Neural-network predictions for known or invented materials (not calculations):

ML-r2SCAN+rVV10 with HSE06 band edges run on tetragonal Ga2AsP(100) [zincblende (110)] grown on cubic Cs2TeCl6(111), fit 2 finished: barrier height for holes going from Ga2AsP to Cs2TeCl6 = 2.1 eV
ML-r2SCAN+rVV10 with HSE06 band edges run on orthorhombic CsS(011) grown on hexagonal K3Bi(10-10) finished: barrier height for holes going from CsS to K3Bi = -1.7 eV